We used a machine-learned model to estimate what the named method would give for every value below; these are not calculations or measurements. Some random noise has been added.

Within estimated HSE06, the interstitial detachment energy (cost of moving the added interstitial far from the cluster, all species neutral) for a single Mn interstitial held at a vacancy with three In on neighbouring lattice sites in Ge (Fd-3m) comes to 2.2 eV.
The estimated HSE06 pairwise binding energy for one Cl atom in an interstitial position next to one Pt atom in an interstitial position in Si2N2O (remark: all defects neutral) is 4.61 eV.
Within the estimated r2SCAN+rVV10 approximation, the work of separation after relaxation for Cu(111) in contact with baddeleyite-type HfO2(-111) across an interface containing 10.3 H atoms per square nanometre (remark: this method failed a lab check: a work of adhesion's change between two substrates) takes the value 0.69 J/m².
The table lists the estimated r2SCAN best-site segregation energy (interface minus semiconductor interior) for the Fe interstitial at the interface between YPt2 and Si(110) (remark: an idealized interface) as -2.2 eV.
The table lists the estimated HSE06 binding energy (separated minus paired, all defects neutral) for SiGe (F-43m) with the Re-on-Si substitution sitting right next to Ta substituting for Si as about 1.7 eV.
